Formula & Space group & Case & Theory & Energy to exchange two nearby atoms [eV] \\
\hline
Zn2GeO4 & Pnma & Ge and Zn on each other's sites, charge: 0 & ML-r2SCAN & 2.3 \\
intermetallic Au$_{7}$Al & #225 & Al–Au antisite pair, charge: 0 & ML-r2SCAN & 0.1 \\
barium magnesium tungstate & #225 & Mg–W antisite pair, charge: 0 & ML-r²SCAN+U & 3.7 \\
intermetallic TaNb$_{6}$Au & #200 & Au–Nb antisite pair, charge: 0 & ML-r2SCAN & 0.4 \\
BC$_{2}$CaLa & #107 & Ca–La antisite pair, charge: 0 & ML-r2SCAN & 0.0 \\
Cu$_{2}$SnS$_{2}$ (copper tin sulfide) & #6 & Sn–S antisite pair, charge: 0 & ML-r2SCAN & 2.7 \\
intermetallic Cu$_{2}$ZnGa & #225 & Zn–Cu antisite pair, charge: 0 & ML-r2SCAN & 0.3 \\
Al$_{4}$As$_{4}$MgS & #160 & Mg–Al antisite pair, charge: 0 & ML-r²SCAN+rVV10 & 0.9 \\
Hf$_{3}$Mn$_{4}$P$_{4}$ (hafnium manganese phosphide) & #71 & Hf–Mn antisite pair, charge: 0 & ML-r2SCAN & 1.3 \\
Bi$_{3}$BrClO$_{6}$Zr$_{6}$ & #156 & Cl–Br antisite pair, charge: 0 & ML-r2SCAN & 0.1 \\
IrO$_{6}$SrTe & #2 & Te–Ir antisite pair, charge: 0 & ML-r2SCAN & 1.4 \\
Ca4TaN4 & I4/m & Ta and Ca on each other's sites, charge: 0 & ML-r2SCAN & 3.1 \\